Approximate values from a learned model for possibly hypothetical materials

Sn (Fd-3m), dilute W solute
functional: ML-r²SCAN
heat of solution with respect to the pure elemental solute: 3.76 eV